Estimated by a model fitted to DFT

CsF(110) on a TeO2(110) substrate by ML-r2SCAN+rVV10 → interfacial work of separation 0.52 J/m²
P-62m TaN(11-20) on P212121 BeO2H2(011) by ML-r2SCAN+rVV10 (remark: this method failed a lab check: work of separation) → interfacial work of separation 0.47 J/m²
Cmcm HfGe2(001) on Fm-3m Au(111) by ML-r2SCAN+rVV10 → interfacial work of separation 2.18 J/m²
Co(0001) on TiSi-ended Ti5Si3(10−11) (Mn5Si3 structure) by ML-r2SCAN+rVV10 (remark: this method has passed no lab check, and failed one on pairs that react) → interfacial work of separation 3.75 J/m²
PtTe(0001) on a RhSi(100) substrate by ML-r2SCAN+rVV10 → interfacial work of separation 1.22 J/m²
Mg(0001) on GaPO4(01−12) (berlinite structure) by ML-r2SCAN+rVV10 (remark: this method failed a lab check: a work of adhesion's change between two substrates) → interfacial work of separation 1.52 J/m²
PdSi(111) on a hexagonal La(0001) substrate by ML-r2SCAN+rVV10 → interfacial work of separation 2.84 J/m²
CaH2(011) on a MoO3(100) substrate by ML-r2SCAN+rVV10 → interfacial work of separation 0.92 J/m²
NbTe2(20-1) on a DyH2(111) substrate by ML-r2SCAN+rVV10 → interfacial work of separation 1.38 J/m²
Mo3B2(201) on an AlB2(10-11) substrate by ML-r2SCAN+rVV10 → interfacial work of separation 4.09 J/m²
I4/m Ti4O5(100) on P4mm BaTiO3(100) by ML-r2SCAN+rVV10 (remark: this method failed a lab check: work of separation) → interfacial work of separation 2.26 J/m²
CaCrO4(101) on a Li2CeP2(0001) substrate by ML-r2SCAN+rVV10 → interfacial work of separation 0.96 J/m²